Source of all values: a machine-learned model estimating the named method's output, not calculations or measurements. Some random noise has been added.

Note on a N–Bi defect pair (NSi–BiGe) in zinc-blende SiGe (compositionally ordered alloy): binding energy (positive if they attract) (between neutral defects) with estimated DFT-HSE06 is about 1.18 eV.
The binding energy (positive if they attract) (between neutral defects) obtained with estimated DFT-HSE06 for the Ta–Nb complex (TaSi–NbGe) in zinc-blende Si0.5Ge0.5 (F-43m, No. 216, modeled as an ordered alloy) is 2.4 eV.
With the estimated DFT-HSE06 functional, the binding energy (positive if they attract) (between neutral defects) for the C–S complex (C<sub>Ge</sub>–S<sub>i</sub>) in germanium works out to 0.7 eV.
Using estimated r2SCAN+rVV10, we find that the relaxed work of separation (impurity left on the energetically preferred surface) for X1 oxyorthosilicate-structured La2SiO5 (-101) covered first with O at a coverage of 0.85 ML and then with Ag (111) (remark: this method failed a lab check: a work of adhesion's change between two substrates) is 1.1 J/m2.
For NiSi2 on Ge (100) with the Au_i defect at the interface (remark: an idealized interface), estimated DFT-r2SCAN gives the segregation energy (dopant energy at the best interface site minus that inside the semiconductor) as -2.25 eV.
We consider Gd5Si3 on Ge (111) with the Ga_Ge substitutional defect at the interface (remark: an idealized interface), for which the estimated DFT-r2SCAN interfacial dopant segregation energy is -0.7 eV.
Checked the estimated DFT-HSE06 pairwise binding energy for the nearest-neighbour configuration of Mg substituting for Mo and Te on the S sublattice in 1L MoS2 (remark: all defects neutral) and got about 0.95 eV.
The entry for Nb (110) on wurtzite-structured GaN (10-10) with 10.7 atoms of Si per square nanometre between them (remark: not checked against measurements) records the estimated DFT-r2SCAN work of separation after relaxation as about 1.9 J/m2.
Entry for the TiN (001)/ζ-Fe2N-structured Mo2C (111) boundary decorated with 9.5 F atoms per square nanometre (remark: not checked against measurements): estimated DFT-r2SCAN relaxed work of adhesion = 1.2 J/m2.
The estimated DFT-HSE06 result for the binding energy (neutral defects, energy released on pairing) of a vacancy of Y next to interstitial Fe in cubic Y2O3 (Ia-3) is about 8.3 eV.
The estimated DFT-r2SCAN result for the relaxed work of separation of an interface holding 3.3e14 atoms/cm² of H between Mo (110) and TiO2-terminated cubic perovskite-structured SrTiO3 (001) (remark: not checked against measurements) is about 1.1 J/m2.
